Note: every value here is a machine-learned estimate of the named method's result; none was calculated or measured. Some random noise has been added.

Question: For the interface between Nb(110) and GaN(10-10) containing 11.4 atoms/nm² of Mg (remark: this method failed its lab check), what is the relaxed separation work in ML-predicted r²SCAN+rVV10? Answer: 2.31 J/m^2.
In the ML-predicted DFT-HSE06 description of a substitutional Zr impurity at the Si site neighboring Cu in an interstitial position in zincblende SiGe (F4̄3m, ordered alloy), the binding energy (positive if they attract) (between neutral defects) is 2.2 eV.
ML-predicted r²SCAN+rVV10 | the interface between Cu(111) and RuO2(100) containing a sheet density of 7.2e14 Cr atoms per cm² (remark: this method has passed no lab check, and failed one on pairs that react) | interfacial work of separation (both surfaces relaxed, impurity retained by the one that binds it more strongly) | 1.7 J/m^2
Note on a pair made of a C interstitial defect and Ti on a lattice site in diamond-cubic Ge: complex binding energy (isolated defects minus complex) for neutral pair from neutral constituents with ML-predicted DFT-HSE06 is 2.1 eV.
With exchange and correlation described by ML-predicted DFT-r2SCAN, the relaxed film-substrate work of separation for the interface between Sn(100) and ZrN(110) containing 7.3 atoms/nm² of Cl (remark: not checked against measurements) is 0.1 J/m^2.
The impurity-modified work of separation obtained with ML-predicted r²SCAN+rVV10 for the Rh(111)/Li2O(111) boundary decorated with N impurities at 8.6e14 cm⁻² (remark: this method failed a lab check: a work of adhesion's change between two substrates) is about 0.6 J/m^2.
In ML-predicted DFT-HSE06, the association energy (energy cost of separating the pair) for neutral pair from neutral constituents associated with the (Cu(i) + Fe(Ge)) complex in diamond-cubic germanium (Fd-3m, no. 227) is 1.2 eV.
In the case of an overlayer of AgMg(110) on ScB2(10-11) with 6.0 S atoms per square nanometre at the buried interface (remark: not checked against measurements), the relaxed film-substrate work of separation from ML-predicted DFT-r2SCAN is 0.9 J/m^2.
The ML-predicted DFT-r2SCAN functional places the segregation energy (minimum dopant energy over interface sites minus its energy within the semiconductor) for an extra Ni atom between lattice sites sitting between the Lu film and the Si(110) surface (remark: an idealized interface) at -1.80 eV.
Q: What is the ML-predicted DFT-r2SCAN relaxed separation work (lower of the values for leaving the impurity on the film or on the substrate) for the Pd(111)/MoC(10-10) stack with a sheet density of 3.7e14 C atoms per cm² between the layers (remark: not checked against measurements)? A: about 2.8 J/m^2.
For the relaxed work of separation (cost per unit area of detaching the film, with the impurity on the more favourable face) of the Cu(111)-on-NaTaO3(010) interface carrying 7.8e14 atoms/cm² of F (remark: this method failed a lab check: a work of adhesion's change between two substrates), ML-predicted r²SCAN+rVV10 yields about 0.75 J/m^2.
For a nearest-neighbor Sc<sub>In</sub>–Na<sub>i</sub> pair in indium phosphide, the E<sub>b</sub> (neutral pair from neutral constituents, energy released on pairing) at the ML-predicted DFT-HSE06 level of theory is 0.5 eV.
Result for an interface between Lu3Si5 (AlB2 type with ordered vacancies) and Ge(111) containing one Pd atom in an interstitial position (remark: an idealized interface), ML-predicted DFT-r2SCAN level, segregation energy per atom (most stable interface position minus a position inside the semiconductor): -2.71 eV.
With exchange and correlation described by ML-predicted DFT-HSE06, the binding energy (neutral defects, energy cost of separating the pair) for the Ni_Si–Ru_i complex in zinc-blende Si0.5Ge0.5 (ordered alloy) is 1.78 eV.
ML-predicted DFT-HSE06 predicts the overall binding energy for the vacancy-dopant cluster N2MgV in diamond-cubic Ge (Fd-3m) (remark: all defects neutral) to be 4.6 eV.
